Surrogate-model predictions

Pm-3n V3Sb(100) on Pm-3m BaMoO3(100)
functional: estimated r2SCAN+rVV10
work of separation: 3.18 J/m^2

Fm-3m Co(100) on P21/m TiS3(10-1)
functional: estimated r2SCAN+rVV10
remark: this method failed a lab check: work of separation
work of separation: 2.38 J/m^2

film of Tb(0001) [P63/mmc] on Ba3SnO(110) [Pm-3m]
functional: estimated r2SCAN+rVV10
work of separation: 1.02 J/m^2

film of LiNbO2(0001) [P63/mmc] on Sr3V2O8(0001) [R-3m]
functional: estimated r2SCAN+rVV10
work of separation: 1.98 J/m^2